At the ML-r²SCAN with HSE06 band edges level, a Se monovacancy in Na2B2SeS3 (C2) (remark: further charges may be stable) shows a transition level above valence band (0/-1) of 2.5 eV.
According to ML-r²SCAN, a neutral Sn monovacancy in SnFeSc (Pnma) (Sn-rich) has a defect formation energy of 2.7 eV.
At the ML-HSE level, AlLaSrSe4 (001) (P21/m) (from the bulk band edges) shows an ionization energy of 3.8 eV.
According to ML-HSE06 on a learned potential's paths, Rb interstitial migration in AgRb2Sb (Cmcm) (ion charge: 1, path: the easiest) has a migration barrier of 0.1 eV.
According to ML-r²SCAN, Cr12Ga2Mg3O24 (I-4m2) has a hole mass of 12 m_e.
According to an ML model of a dielectric-dependent hybrid with spin–orbit coupling, SrGeO3/KTa0.75Nb0.25O3 on PbTiO3(001) (remark: this method failed a lab check) has a hole barrier from the first layer into the second of 0.4 eV.
At the ML-GW (G0W0@r²SCAN) level, Ga2Al4SbAs2P3 (P21) shows an estimated band gap of 2.3 eV.
At the ML-r²SCAN level, the crystalline AlW/Al2O3 interface, interfacial oxygen 4.5 nm⁻² (remark: a learned potential made the glass; this method failed a lab check) shows an effective work function of 4.1 eV.
At the ML-HSE06 with spin–orbit coupling level, the AlP0.3125As0.6875/In0.25Al0.4375Ga0.3125As heterojunction, strained to AlAs (001) (remark: this method failed a lab check) shows an electron barrier from the first layer into the second of 0.2 eV.
At the ML-r²SCAN level, CoGa3Zn3Al3O13 (001) (I41/amd) shows a surface energy of 1.5 J/m2.
At the ML-r²SCAN with HSE06 band edges level, Si on Ga's site in In7GaO12 (C2/c) (in the growth that favours it most) (remark: further charges may be stable) shows a formation energy with Fermi level in mid gap of -0.5 eV.
According to ML-r²SCAN, the interface between Nb3Au and InAlAs2(001) has an interface energy of 0.6 J/m².
According to ML-r²SCAN+rVV10, SnTlRbTe4S5 (R3) has an estimated band gap of 1.1 eV.
At the ML-r²SCAN level, a dilute Rh impurity in Mg (P63/mmc) shows a heat of solution from its element of -0.9 eV.
At the ML-RPBE level, Ga2Pt2Sc (100) (P21/m) shows an adsorption energy of O by RPBE of -0.8 eV.
According to ML-r²SCAN+rVV10 with HSE06 band edges, a native Nd interstitial in NdKSe2 (R-3m) (in the growth that favours it most) (remark: further charges may be stable) has a formation energy with Fermi level in mid gap of 1.3 eV.
At the ML-r²SCAN with HSE06's shift level, amorphous Sb22Ge8Se70 (remark: a learned potential made the glass; this method failed a lab check) shows an estimated Tauc gap of 1.4 eV.
At the ML-r²SCAN+rVV10 level, Mn11As4Te5 (Cmme) shows a bulk modulus of 32 GPa.
According to ML-r²SCAN, Ac4B6S2O13 (010) (Cc) has an ionization energy of 5.1 eV.
At the ML-r²SCAN level, TcCo2Ga3Nb14 (P63/mmc) shows a plasma frequency of 2.3 eV.
At the ML-r²SCAN, quasi-harmonic to first order level, AgZn2AlSe4 (P1) shows a mean linear thermal expansion at 300 K by r2SCAN of 8 10⁻⁶/K.
At the ML-r²SCAN+rVV10 level, amorphous Nb75Si25 oxide (remark: a learned potential made the glass) shows a Young's modulus of 61 GPa.
According to ML-r²SCAN, ZrSi on CdS(10-10) has an interface energy of -0.1 J/m².
According to ML-r²SCAN, Cu3Ce3Sb4 (I-43d) (remark: without LO-TO splitting) has a top optical phonon of 184 cm-1.